These calculated values have been blurred a little, so none is exact.

Q: What is the approximate r2SCAN migration barrier (in all three dimensions) for W_i diffusion in diamond-cubic C (charge state 0)? A: 3.86 eV.
The value we adopt for the approximate HSE06 migration barrier (along [0 1 0]) of K_i diffusion in ordered crystalline InGaZnO4 (charge state +1) (remark: r2SCAN's barrier changed by -0.36 eV from the smaller supercell to the larger, so it may not be converged in the cell's size; In r2SCAN a form with the displaced host atom further from the guest, or the host further rearranged, lies up to 0.2 eV below the lowest compact form) is 0.8 eV.
Within the approximate r2SCAN approximation, the migration barrier (within the (0 0 1) plane) for W_i diffusion in hexagonal La2O3 (charge state +2) takes the value 1.9 eV.
Note that the approximate HSE06 migration barrier (in all three dimensions) for C_i diffusion in zinc-blende BAs (charge state 0, unpaired electrons: 2) (remark: If the spin changes on the way, to 0 unpaired electrons, the barrier in r2SCAN could be as low as 0.84 eV; If the spin changes on the way, to 0 unpaired electrons, the barrier in HSE06 could be as low as 0.78 eV) is 0.9 eV.
With approximate HSE06, the migration barrier (in all three dimensions) for Cu_i diffusion in diamond-cubic C (charge state +1) (remark: The lowest form's or the saddle's largest moves, in the smaller cell and then in HSE06, add up to over 0.8 Å, so HSE06's value is less sure) is 0.33 eV.
For Au_i diffusion in ordered zinc-blende Si0.5Ge0.5 (charge state +1), the approximate r2SCAN migration barrier (in all three dimensions) is 0.61 eV.
In approximate r2SCAN, the migration barrier (along [0 0 1]) associated with Br_i diffusion in α-quartz SiO2 (charge state +1) is about 0.1 eV.
Applied to Ag_i diffusion in zinc-blende BAs (charge state +1), approximate HSE06 gives the migration barrier (in all three dimensions) as about 1.05 eV.
System: Zr_i diffusion in wurtzite BeO (charge state +2) (remark: If the spin changes on the way, to 2 unpaired electrons, the barrier in r2SCAN could be as low as 1.98 eV); functional: approximate HSE06; migration barrier (within the (0 0 1) plane): about 1.73 eV.
Note that the approximate HSE06 migration barrier (in all three dimensions) for Ru_i diffusion in ordered zinc-blende Si0.5Ge0.5 (charge state 0, unpaired electrons: 2) (remark: The search reached its limit of time before it had tried every likely hop, so a lower path is likelier than usual) is 1.24 eV.
With exchange and correlation described by approximate r2SCAN, the migration barrier (in all three dimensions) for interstitial vanadium diffusion in zinc-blende GaP (charge state 0, unpaired electrons: 5) is about 0.86 eV.
With exchange and correlation described by approximate HSE06, the migration barrier (in all three dimensions) for La migration by the vacancy mechanism in BAs (F-43m, zinc-blende, on B's site, paired with a vacancy of B, charge -3) is about 3.85 eV.
For reference, the approximate r2SCAN migration barrier (in all three dimensions) for Va_Zr-mediated Sn_Zr diffusion in rock-salt ZrN is about 4.03 eV.
Method: approximate r2SCAN; property: migration barrier (within the (1 0 0) plane); structure: S_i diffusion in monoclinic HfO2 (charge state -2) (remark: r2SCAN's barrier changed by +0.62 eV from the smaller supercell to the larger, so it may not be converged in the cell's size; The r2SCAN search in 240 sites also met a path whose top is at only about 1.2 eV); value: 1.75 eV.
Density functional theory with approximate HSE06 puts the migration barrier (along [0 0 1]) for Ta_i diffusion in orthorhombic Si2N2O (charge state +2, unpaired electrons: 3) at about 1.0 eV.
The value we adopt for the approximate r2SCAN migration barrier (along [0 1 0]) of Zr_i diffusion in ordered crystalline InGaZnO4 (charge state +4) (remark: In r2SCAN a form with the displaced host atom further from the guest, or the host further rearranged, lies up to 0.9 eV below the lowest compact form) is 1.20 eV.
